Crystal; Space group; Theory; Threshold energy for direct absorption of 10 per micrometer [eV]
BTiTaO6; #102; ML-r2SCAN+U shifted to the HSE06 gap; 4.5
CsAgPt3Se4; P6/mmm; ML-r2SCAN+rVV10 shifted to the HSE06 gap; 2.2